Compound	Space group	Method	Energy of formation [eV/atom]
Hf3Ta2	P2_1, monoclinic	ML-r2SCAN	0.09
Ag2Ru3	Pbam, orthorhombic	ML-r2SCAN	0.20
CsInPb	Cm, monoclinic	ML-r2SCAN	-0.29
RaPtTeO6	P-1	ML-r2SCAN	-1.51